ML-DFT-r2SCAN predicts that the largely disordered Nb<sub>3</sub>Ni–a-HfO<sub>2</sub> interface, interfacial oxygen 7 nm⁻² (remark: a learned potential made the glass) has a unrelaxed work of separation of 3.05 J/m². ML-r2SCAN+rVV10 predicts that the cubic CaF<sub>2</sub>(110)/trigonal SrMg<sub>2</sub>Bi<sub>2</sub>(10-11) interface (remark: this method failed a lab check) has a work of separation of 0.67 J/m². ML-HSEsol gives CaSnAsP in I212121 an electronic permittivity of 8.7. ML-DFT-r2SCAN predicts that the (103) surface of Nb5IrSi4 in Immm has a work function of 4.30 eV. ML-r2SCAN with hybrid band edges predicts that amorphous Nd0.7Ti0.3O1.65 on GaN (remark: a learned potential made the glass; this method failed a lab check; 4f levels left out) has an electron barrier of 1.51 eV. ML-DFT-r2SCAN gives amorphous Sn46Zn31In23 oxide (remark: a learned potential made the glass) a static dielectric constant of 15.1. ML-r2SCAN+rVV10 with HSE06 band edges gives RuAl(110) deposited on LiCl(110) (rock salt structure) an electron barrier of 3.60 eV. ML-DFT-r2SCAN gives Zn<sub>2</sub>MoO<sub>5</sub>(1 0 0) in P2<sub>1</sub>2<sub>1</sub>2<sub>1</sub>, #19 a surface energy of 0.59 J/m².